Rough figures, taken from calculations and perturbed at random.

Here the 3D migration barrier for La_i diffusion in rutile titanium dioxide (q = +3) (remark: The r2SCAN search in the smaller supercell gave a path whose top lies 0.3 eV above this path's highest saddle in that same cell; r2SCAN's barrier changed by -0.38 eV from the smaller supercell to the larger, so it may not be converged in the cell's size; In r2SCAN a form with the displaced host atom further from the guest, or the host further rearranged, lies up to 0.7 eV below the lowest compact form) is given by approximate DFT (r2SCAN) as 1.5 eV.
Based on approximate hybrid DFT (HSE06), the migration barrier along [0 0 1] for Fe_i diffusion in orthorhombic disilicon dinitride oxide (q = +2, unpaired electrons: 4) is estimated at about 0.5 eV.
Our approximate DFT (r2SCAN) estimate of the 3D migration barrier for K_i diffusion in zinc-blende ZnS (q = +1) (remark: The lowest form's or the saddle's largest moves, in the smaller cell and then in HSE06, add up to over 0.8 Å, so HSE06's value is less sure) is about 0.1 eV.
Note on H_i diffusion in magnesium oxide (MgO) (q = +1): 3D migration barrier with approximate DFT (r2SCAN) is about 0.4 eV.
If you need the migration barrier along [0 1 0] for Sn migration by the interstitial mechanism in Ga2O3 (C2/m, β-phase, charge +2), approximate hybrid DFT (HSE06) gives 0.87 eV.
Approximate hybrid DFT (HSE06) 3D migration barrier for vacancy-mediated Hf diffusion on the In sublattice in bixbyite indium oxide (q = -2): about 3.53 eV.
For Zr_i diffusion in orthorhombic yttrium fluoride (q = +4) (remark: The lowest form's or the saddle's largest moves, in the smaller cell and then in HSE06, add up to over 0.8 Å, so HSE06's value is less sure), approximate hybrid DFT (HSE06) gives the migration barrier along [0 1 0] as 1.9 eV.
With approximate DFT (r2SCAN), the migration barrier within the (0 0 1) plane for Co_i diffusion in hexagonal boron nitride (q = 0, unpaired electrons: 1) is 0.13 eV.
For a system consisting of vacancy-mediated Zr diffusion on the B sublattice in zinc-blende boron arsenide (q = -2), the approximate DFT (r2SCAN) 3D migration barrier is about 2.8 eV.
The predicted 3D migration barrier for As_i diffusion in zinc-blende ZnS (q = -1), using approximate DFT (r2SCAN), is 1.0 eV.
